crystal, symmetry, case, functional, remark, result
scheelite-structured CaWO₄(112)–Ir(001) interface, -, -, ML-r²SCAN+rVV10, this method failed a lab check, work of separation 1.0 J m⁻²
Y₃Rh₃Si₈, "F4̄3m, no. 216", -, ML-r2SCAN, -, plasma frequency ωp 1.8 eV
Y₂ZnAs₂Se, "P6₃mc, no. 186", -, ML-DD-r²SCANH with spin-orbit coupling, -, predicted electronic band gap 1.0 eV
Mg₈Cu₂Ag, "C2/m, no. 12", -, ML-PBEsol + spin-orbit coupling, -, electron-phonon resistivity at 300 K 7 μΩ·cm
LaIrMg₂, "Cmcm, no. 63", -, ML-r2SCAN, -, modulus of rigidity 26 GPa
BeIrInAl, F-43m, -, ML-r2SCAN, -, plasma frequency ωp 6.6 eV
amorphous W69Ta17B14, -, -, ML-r2SCAN, a learned potential made the glass, mass density ρm 16.6 g/cc
Ti₂Al₄C₅, "R3̄m, no. 166", (0001) facet, ML-RPBE, -, hydrogen adsorption energy calculated with the RPBE functional -0.2 eV
face-centered cubic platinum, -, isolated Ge solute atom, ML-r2SCAN, -, solution energy relative to the elemental solute -0.7 eV
SrMg6Cu6, Immm, -, ML-r2SCAN, -, modulus of rigidity 30 GPa
"MgZnO (Mg fraction 0.1875)/AlN heterostructure, strained to GaN (0001)", -, -, ML-HSE06 + spin-orbit coupling, this method failed a lab check, valence band offset ΔEv (positive if lower in AlN) 0.5 eV
BaPbHf2(BO3)4, P-1, O vacancy, ML-HSE06, further charges may be stable, (+/0) donor level above the valence band 3.4 eV
NbNiSn, F-43m, "Sn and Nb on each other's sites, charge: 0", ML-r2SCAN, -, formation energy of a pair of neighbouring anti-site defects 1.4 eV
cubic TiO₂(111) covered by cubic NaBr(100), -, -, ML-r²SCAN+rVV10 with HSE06 band edges, -, valence band offset ΔEv (positive if lower in TiO₂) 0.7 eV
scandium pyrosilicate, "P4₃2₁2, no. 96", -, ML-HSE06, -, predicted electronic band gap 6.6 eV
HfMnB₄, "P6/mmm, no. 191", (101̄1) facet, ML-r2SCAN, -, surface formation energy 2.6 J m⁻²
TbCu2Tl, Fm-3m, -, ML-PBEsol, -, electron-phonon resistivity at 300 K 18 μΩ·cm
GaN with an amorphous Zr₀.₇Sc₀.₃O₁.₈₅ overlayer, -, -, ML-r²SCAN with hybrid band edges, a learned potential made the glass; this method failed a lab check, conduction-band offset ΔEc (Zr₀.₇Sc₀.₃O₁.₈₅ minus GaN) 1.4 eV
PtGe deposited on AlGaN₂(0001), -, -, ML-r2SCAN, -, interfacial energy γ 1.4 J m⁻²
CeMn₂I₈, "C2/m, no. 12", "(100) facet, from the bulk band edges", ML-HSE06, -, ionization potential 6.9 eV
Ti₃AgN, "Pm3̄m, no. 221", (110) facet, ML-r²SCAN+rVV10, -, surface formation energy 2.7 J m⁻²
amorphous Y40Cr37Te18Ca5 oxide, -, -, ML-r²SCAN+rVV10, a learned potential made the glass, mass density ρm 4.9 g/cc
NiRh₃Ga₂, "P4/mmm, no. 123", -, ML-r2SCAN, -, modulus of rigidity 91 GPa
Ba2InPd6, R-3m, -, ML-r2SCAN, -, bulk elastic modulus 86 GPa